ML estimates for real and hypothetical materials (not simulated directly)

Task: estimate the ML-DFT (r2SCAN) result for glassy SiNH (atomic ratio Si:N:H = 47:16:37, 2.004 g/cm3) (remark: a learned potential made the glass).
Answer: zero-frequency dielectric constant 8.6

Task: estimate the ML-DFT (r2SCAN) result for amorphous Sb18Ge12Se70 (remark: a learned potential made the glass).
Answer: zero-frequency dielectric constant 14.4

Task: estimate the ML-DFT (r2SCAN) result for glassy Te₀.₈₉Si₀.₀₈Ge₀.₀₃ (remark: a learned potential made the glass).
Answer: zero-frequency dielectric constant 29.6

Task: estimate the ML-DFT (r2SCAN) result for glassy silicon magnesium oxynitride (Si₀.₇₄Mg₀.₂₆O₀.₆₇₉N₀.₇₀₇) (remark: a learned potential made the glass).
Answer: zero-frequency dielectric constant 8.1

Task: estimate the ML-DFT (r2SCAN) result for glassy Pb₀.₅₃Hf₀.₄₇Ox (remark: a learned potential made the glass).
Answer: zero-frequency dielectric constant 21.2

Q: What does ML-DFT (r2SCAN) give for amorphous In17Sr8Te4Se71 (remark: a learned potential made the glass)?
A: The zero-frequency dielectric constant is 16.6.

Q: What does ML-DFT (r2SCAN) give for amorphous B61Si39 oxynitride with 49% N (remark: a learned potential made the glass)?
A: The zero-frequency dielectric constant is 4.84.

Q: What does ML-DFT (r2SCAN) give for glassy Zn₀.₅₄Si₀.₂₅In₀.₁₆Ti₀.₀₅Ox (remark: a learned potential made the glass)?
A: The zero-frequency dielectric constant is 11.2.

Task: estimate the ML-DFT (r2SCAN) result for amorphous SiYOxNy (Si:Y = 92:8, O:N = 55:45) (remark: a learned potential made the glass).
Answer: zero-frequency dielectric constant 7.04

Task: estimate the ML-DFT (r2SCAN) result for glassy Ti₀.₄₄Ge₀.₂₈Ta₀.₂₂Nb₀.₀₆Ox (remark: a learned potential made the glass).
Answer: zero-frequency dielectric constant 16.6

Q: What does ML-DFT (r2SCAN) give for glassy Hf₀.₅₇Ga₀.₂₅Al₀.₁₈Ox (remark: a learned potential made the glass)?
A: The zero-frequency dielectric constant is 15.3.

Task: estimate the ML-DFT (r2SCAN) result for amorphous Sn68H21Pt11 oxynitride with 50% N (remark: a learned potential made the glass).
Answer: zero-frequency dielectric constant 19.3